# Surrogate-model predictions for materials that may not exist (not simulated directly)

With ML-r²SCAN+rVV10, we obtain for a (11-20) slab of TlZr7At14Br [#149] an ionization potential (IP) of 4.40 eV.
Calculations on the junction between Ge and In0.4375Al0.5625As0.4375P0.5625 (substrate: GaAs0.625P0.375(001)) with ML-HSE06 + SOC (remark: this method failed a lab check) yield a barrier height for holes going from the first layer to the second layer of 1.09 eV.
With ML-r2SCAN meta-GGA, we obtain for Cr and Y on each other's sites in Y2CrO6 [P2/c] (charge: 0) an E_f (close antisite pair) of 3.47 eV.
Calculations on V_Mg migration in ordered Mg0.875Zn0.125O [#123] (ion charge: 2, path: the easiest) with ML-HSE06 on a learned potential's paths yield a migration energy ΔE_m of 1.91 eV.
Calculations on gadolinium orthovanadate (GdVO4) [#141] with ML-r2SCAN meta-GGA yield an ε(0) of 11.7.
With ML-r2SCAN meta-GGA, we obtain for a neutral Cd vacancy in BaCd(SeO3)2 [Pnma] (Cd-rich) an E_form of 5.56 eV.
With ML-r²SCAN+rVV10 with HSE06 band edges, we obtain for a film of monoclinic TaAs2(100) on tetragonal LaOF(101) (remark: this method failed a lab check) an n-type Schottky barrier of 3.06 eV.
Calculations on a (10-2) slab of WTi3O8 [#10] with ML-r2SCAN meta-GGA yield an ionization potential (IP) of 5.23 eV.
Calculations on the Ru(10-10)/1L SnSe2 junction with ML-r²SCAN+rVV10 yield an unrelaxed separation energy per unit area of 6.08 J m⁻².
With ML-r2SCAN meta-GGA, we obtain for the (112) surface of CoNi2 [C2/c] a surface formation energy of 2.20 J m⁻².
Calculations on a-ZrO2 with a crystalline TiAlN2 overlayer with ML-r2SCAN meta-GGA (remark: a learned potential made the glass; this method failed a lab check) yield a metal gate effective work function of 3.52 eV.
With ML-r2SCAN meta-GGA, we obtain for Ba5C24F8 [#147] a formation energy of -1.32 eV/atom.